Predictions of a model fitted to DFT for real and hypothetical materials (not simulated directly)

With ML-HSE06, we obtain for La6AlInBi2Te14 [I4/mmm] an estimated VBM–CBM gap of 0.1 eV.
Calculations on SrCaGa₄O₈ [P2₁, #4] with ML-HSE06 yield an estimated VBM–CBM gap of 4.8 eV.
With ML-G0W0 with spin-orbit coupling, we obtain for holmium oxybromide [Pmmn, #59] (remark: 4f levels left out) an estimated VBM–CBM gap of 6.7 eV.
Calculations on Sr₉Sm₃TaTi₃O₂₂ [P1̄, #2] with ML-HSE06 (remark: 4f levels left out) yield an estimated VBM–CBM gap of 4.4 eV.
Calculations on YAl₃S₆ [R3m, #160] with ML-HSE06+D3 yield an estimated VBM–CBM gap of 2.3 eV.
Calculations on Ba2GdBiO6 [Fm-3m] with ML-HSE06 yield an estimated VBM–CBM gap of 3.6 eV.
Calculations on yttrium orthovanadate [P4/nbm, #125] with ML-HSE06 yield an estimated VBM–CBM gap of 3.8 eV.
With ML-DD-r²SCANH with spin-orbit coupling, we obtain for GeTa₂O₆ [C2/c, #15] an estimated VBM–CBM gap of 3.8 eV.
With ML-HSE06, we obtain for In₂₃Sn₂As₂₃ [Pmm2, #25] an estimated VBM–CBM gap of 0.0 eV.
With ML-HSE06, we obtain for InFeS₃ [P2₁/m, #11] an estimated VBM–CBM gap of 1.6 eV.
With ML-HSE06, we obtain for Ce₂Ti₅Cu₄Ag₃F₂₄ [R3, #146] an estimated VBM–CBM gap of 1.3 eV.
Calculations on thallium(I) arsenate [I4̄3m, #217] with ML-G0W0 with spin-orbit coupling yield an estimated VBM–CBM gap of 3.6 eV.